Estimates, from a fitted model

# ML-estimated highest zone-center phonon frequency [THz]; ML-estimated formation enthalpy [eV/atom]; ML-estimated melting temperature [K]; ML-estimated total thermal conductivity [W/mK]; ML-estimated characteristic Debye temperature [K]
AgPOF4: 33.9 -2.32 494 0.72 202
AuGa2K: 6.59 -0.29 791 15.1 197
tetragonal YSbO4 [I41/amd]: 23.9 -2.67 2148 8.6 436
K4CaSi3O9: 30.6 -2.89 1472 1.62 455
PdSe2I: 7.53 -0.20 751 1.99 167
FeBe2H6: 68.4 -0.11 939 6.4 770
Hg3AsIO4: 22.7 -0.80 852 0.88 160
trigonal PtNa2N2 [P-3m1]: 23.6 -0.15 1027 6.7 323
tetragonal Ti3Y2Rb2O10 [I4/mmm]: 25.2 -3.30 1801 1.85 480
Zr0.18Ti0.82N0.935: 18.4 -1.81 3047 47.2 779
CrSO4 [Pbcn]: 36.2 -1.82 1228 5.8 518
Ti4Sr5Sb6O22: 23.9 -2.62 1362 1.59 343
OsCaBa2S6: 12.7 -1.54 1500 1.01 245
AsBMoO7: 37.1 -1.87 943 3.69 392
LaFe3Pr4O12: 19.9 -3.03 1986 3.15 433
BaRbO2: 15.7 -2.05 1356 1.51 231